Output of a DFT surrogate (not simulated directly)

* ZrTe₂(0001) (P-3m1)/Ta₅B₆(010) (Cmmm) interface: ML-r2SCAN+rVV10 work function difference (ZrTe₂ minus Ta₅B₆) -0.32 eV
* Ra(110) (Im-3m)/Zr₃Al₃C₅(0001) (P6₃/mmc) interface: ML-r2SCAN+rVV10 work function difference (Ra minus Zr₃Al₃C₅) -0.88 eV